Estimates for ideal, clean interfaces

Within estimated r2SCAN+rVV10, tetragonal CuAu(110)/monoclinic BaTi2O5(10-1) (remark: this method failed a lab check: work of separation) is found to have a work of separation (WoS) of 1.14 J m-2.

Within estimated r2SCAN+rVV10, body-centered cubic Li(100)/H-phase Ti2AlN(0001) is found to have a work of separation (WoS) of 2.05 J m-2.

Within estimated r2SCAN+rVV10, P63/mmc Co(10-10) on P42/mnm SnO2(101) (remark: this method failed a lab check: work of separation) is found to have a work of separation (WoS) of 1.98 J m-2.

Pnma Pd3B(001) on P21/m Bi2In4S9(001) was studied in estimated r2SCAN+rVV10 (remark: this method failed a lab check: work of separation), where its work of separation (WoS) equals 1.38 J m-2.

Within estimated r2SCAN+rVV10, Pnma Ni2Si(100) on P42/n Nb3Si(100) is found to have a work of separation (WoS) of 4.44 J m-2.

orthorhombic Ti6Ge5(011)/C11b TaNi2(110) was studied in estimated r2SCAN+rVV10, where its work of separation (WoS) equals 3.59 J m-2.

tetragonal ZrAl3(101)/hexagonal Hf3Al3C5(0001) was studied in estimated r2SCAN+rVV10, where its work of separation (WoS) equals 2.61 J m-2.

Within estimated r2SCAN+rVV10, Pm-3m NdZn(100) on P63/mmc C(0001) is found to have a work of separation (WoS) of 0.8 J m-2.

Within estimated r2SCAN+rVV10, W(110) on Ni2Si(101) (Co2Si structure) (remark: this method has passed no lab check, and failed one on pairs that react) is found to have an interfacial cleavage energy of 4.84 J m-2.

I4/mcm CuAl2(110) on Fm-3m Pd(111) was studied in estimated r2SCAN+rVV10, where its work of separation (WoS) equals 4.75 J m-2.

Within estimated r2SCAN+rVV10, Fm-3m AcH2(111) on Pnma TiB(001) is found to have a work of separation (WoS) of 1.91 J m-2.

Within estimated r2SCAN+rVV10, body-centered cubic Na(110)/cubic TaIr3(111) is found to have a work of separation (WoS) of 1.63 J m-2.

Within estimated r2SCAN+rVV10, the Pb(111)/zinc blende-type BN(110) interface (remark: this method failed its lab check) is found to have an interfacial cleavage energy of 0.61 J m-2.

Within estimated r2SCAN+rVV10, cubic PtAl(111)/A15 W(100) is found to have a work of separation (WoS) of 4.78 J m-2.

Within estimated r2SCAN+rVV10, monoclinic NbTe2(10-1)/orthorhombic Ni2Si(001) is found to have a work of separation (WoS) of 1.49 J m-2.

cubic Ti2C(111)/hexagonal K3Sb(0001) was studied in estimated r2SCAN+rVV10 (remark: this method failed a lab check: work of separation), where its work of separation (WoS) equals 0.83 J m-2.

monoclinic Pd7Se2(10-1)/trigonal La2O3(01-11) was studied in estimated r2SCAN+rVV10 (remark: this method failed a lab check: work of separation), where its work of separation (WoS) equals 1.08 J m-2.

Within estimated r2SCAN+rVV10, P-62m Pd2Si(10-10) on P63/mmc Nb2AlC(0001) is found to have a work of separation (WoS) of 4.41 J m-2.

Within estimated r2SCAN+rVV10, TiSi2(001) [Fddd]/hexagonal TaSi2(0001) is found to have a work of separation (WoS) of 4.98 J m-2.

Within estimated r2SCAN+rVV10, CsCl-type ErMg(100)/monoclinic MgGeO3(110) (remark: this method failed a lab check: work of separation) is found to have a work of separation (WoS) of 2.23 J m-2.

Within estimated r2SCAN+rVV10, cubic CoSi2(110)/cubic SrTiO3(100) (remark: this method failed a lab check: work of separation) is found to have a work of separation (WoS) of 1.19 J m-2.

CsCl-type TiRe(100)/orthorhombic perovskite SrNbO3(010) was studied in estimated r2SCAN+rVV10, where its work of separation (WoS) equals 3.11 J m-2.

cubic GeTe(111)/tetragonal Rb2HgO2(101) was studied in estimated r2SCAN+rVV10, where its work of separation (WoS) equals 0.78 J m-2.

face-centered cubic Rh(100)/monoclinic Ir4Si5(10-1) was studied in estimated r2SCAN+rVV10, where its work of separation (WoS) equals 4.32 J m-2.

Within estimated r2SCAN+rVV10, hexagonal Ti(10-11)/tetragonal Si3Ge(210) [diamond structure (310)] (remark: this method failed a lab check: work of separation) is found to have a work of separation (WoS) of 3.69 J m-2.

hexagonal LaCu2(10-11)/orthorhombic LaScO3(001) was studied in estimated r2SCAN+rVV10 (remark: this method failed a lab check: work of separation), where its work of separation (WoS) equals 1.41 J m-2.

hexagonal YGa2(10-11)/cubic Cu3TaSe4(110) was studied in estimated r2SCAN+rVV10 (remark: this method failed a lab check: work of separation), where its work of separation (WoS) equals 1.14 J m-2.

Within estimated r2SCAN+rVV10, SnSe(010) [Cmcm]/tetragonal Ba3TiS5(001) is found to have a work of separation (WoS) of 0.59 J m-2.

cubic LiCl(100)/chalcopyrite AgInTe2(110) was studied in estimated r2SCAN+rVV10, where its work of separation (WoS) equals 0.19 J m-2.

Within estimated r2SCAN+rVV10, cubic AuZn(110)/CrSi2-type NbGe2(0001) is found to have a work of separation (WoS) of 2.14 J m-2.

Within estimated r2SCAN+rVV10, monoclinic Nb6C5(021)/tetragonal PbTiO3(100) (remark: this method failed a lab check: work of separation) is found to have a work of separation (WoS) of 2.05 J m-2.

Within estimated r2SCAN+rVV10, body-centered cubic Na(110)/D019 Ti3Al(0001) is found to have a work of separation (WoS) of 1.34 J m-2.